Neural-network predictions (not calculations):

(0001)-oriented ordered BeTe0.5Se0.5 surface (space group R3m, #160), from the bulk band edges | ML-DFT-HSE06 | ionization potential 5.87 eV
(01-12)-oriented NaAg7Ta8O24 surface (space group R3, #146), from the bulk band edges | ML-DFT-r2SCAN | ionization potential 6.24 eV
(101)-oriented potassium ferrite surface (space group Pnnm, #58), from the bulk band edges | ML-DFT-HSE06 | ionization potential 5.24 eV
(100)-oriented Cd2GeS4 surface (space group Pnma, #62), from the bulk band edges | ML-DFT-r2SCAN | ionization potential 6.88 eV
(0001)-oriented RhMoF6 surface (space group R-3, #148), from the bulk band edges | ML-DFT-HSE06 | ionization potential 7.59 eV
(110)-oriented Fr4Sr3CaBi4 surface (space group P4/nmm, #129), from the bulk band edges | ML-DFT-HSE06 | ionization potential 2.67 eV
(110)-oriented Nd3Lu2Bi2As3O20 surface (space group I41/a, #88), from the bulk band edges | ML-DFT-r2SCAN (remark: 4f levels left out) | ionization potential 6.12 eV
(0001)-oriented NaPO2NH surface (space group R-3, #148), from the bulk band edges | ML-DFT-HSE06 | ionization potential 6.57 eV
(01-13)-oriented LiBa4SbTe3 surface (space group P3m1, #156), from the bulk band edges | ML-DFT-r2SCAN | ionization potential 3.78 eV
(001)-oriented La4Zr3O12 surface (space group P-1, #2), from the bulk band edges | ML-DFT-HSE06 | ionization potential 6.90 eV
Sr6ScBe3Ga3Sb3N7 (space group P21/m), (10-1) surface, from the bulk band edges | ML-DFT-HSE06 | ionization potential 3.29 eV
TlBS2 (space group I-42d), (102) surface, from the bulk band edges | ML-DFT-HSE06 | ionization potential 5.61 eV
(001)-oriented DyGa2Te2F5 surface (space group Pmna, #53), from the bulk band edges | ML-DFT-r2SCAN (remark: 4f levels left out) | ionization potential 6.32 eV
(001)-oriented NaBeAs surface (space group P4/nmm, #129), from the bulk band edges | ML-DFT-HSE06 | ionization potential 2.46 eV
(110)-oriented Zn2MnO4 surface (space group Imma, #74), from the bulk band edges | ML-DFT-r2SCAN | ionization potential 5.84 eV
(010)-oriented manganese pyroarsenate surface (space group C2/m, #12), from the bulk band edges | ML-r²SCAN+U | ionization potential 6.11 eV